Surrogate-model predictions for materials that may not exist (not simulated directly):

Task: estimate the ML model of the study of adsorption in HSE06 (starting from r²SCAN's structures) result for the (0001) surface of Mg12Cu2Pd7 [P-3].
Answer: adsorption energy of Cl by HSE06 -1.8 eV